YAgGa₂Al (space group I4̄m2)
functional: ML-r2SCAN meta-GGA
bulk modulus: 91 GPa

Al2CrPd5RuRh2 (space group P4mm)
functional: ML-r2SCAN meta-GGA
bulk modulus: 194 GPa

Hf₁₁TcNi₃Ir₅ (space group Amm2)
functional: ML-r2SCAN meta-GGA
bulk modulus: 182 GPa

Y₃Hf₉Zr₆N₂ (space group R3̄m)
functional: ML-r2SCAN+rVV10
bulk modulus: 100 GPa